Estimates, from a fitted model

For each compound: ML-estimated longitudinal sound velocity [km·s⁻¹]; ML-estimated bulk modulus B [GPa]; ML-estimated isotropic shear modulus [GPa]; ML-estimated volume per atom [Å³]; ML-estimated heat conductivity [W m⁻¹ K⁻¹]
Ca2.3Gd1.7Bi3 = 3.3, 44, 26, 31.2, 1.54
PtAlSe2 = 3.6, 67, 25, 20.7, 6.7
Er6FeN2 = 4.1, 90, 48, 20.7, 2.03
CdSr2Sb2 = 3.5, 37, 21, 33.1, 0.97
Ti5In6 = 4.8, 100, 52, 19.64, 14.7
CaMg(GeO3)2 = 6.6, 110, 62, 11.73, 5.4
Ca0.42Co4Sb6.4Sn5.6 = 4.4, 90, 51, 22.0, 3.88
Be0.4Se0.6 = 4.3, 46, 27, 18.81, 4.93